- Ca$_{8}$Ga$_{5}$Cu$_{4}$Ag$_{2}$Pd$_{4}$ (space group P4, tetragonal): ML-DFT-r2SCAN bulk modulus 61 GPa
- ScZr$_{2}$Bi (space group Cmcm, orthorhombic), (010) facet: ML-RPBE adsorption energy of S by RPBE -1.9 eV